At the ML-r2SCAN+rVV10 with HSE06 band edges level, C2/m TaAs2(20-1) on Pnma MoO3(100) (remark: this method failed a lab check) shows an electron barrier of 0.26 eV.

At the ML-r2SCAN+rVV10 with HSE06 band edges level, the PtCoO2 (0001)/AlGaN2 (010) [wurtzite (10-10)] interface (remark: this method failed a lab check) shows an electron barrier of 2.51 eV.

At the ML-r2SCAN+rVV10 with HSE06 band edges level, R32 Ni3Se2(10-11) on Fm-3m ZrO2(111) (remark: this method failed a lab check) shows an electron barrier of 1.39 eV.

According to ML-r2SCAN+rVV10 with HSE06 band edges, Im-3m V(111) on P-3m1 MgCl2(0001) (remark: this method failed a lab check) has an electron barrier of 0.93 eV.

At the ML-r2SCAN+rVV10 with HSE06 band edges level, P4/mmm TiAl(001) on P2/c ScNbO4(010) (remark: this method failed a lab check) shows an electron barrier of 0.74 eV.

At the ML-r2SCAN+rVV10 with HSE06 band edges level, Cmcm ScSi(010) on F-43m AlAs(110) (remark: this method failed a lab check) shows an electron barrier of 0.93 eV.

According to ML-r2SCAN+rVV10 with HSE06 band edges, the β-Co (110)/CaS (100) interface (remark: this method failed a lab check) has an electron barrier of 0.77 eV.

According to ML-r2SCAN+rVV10 with HSE06 band edges, the Mo2GaC (0001)/GaP (110) interface (remark: this method failed a lab check) has an electron barrier of 1.01 eV.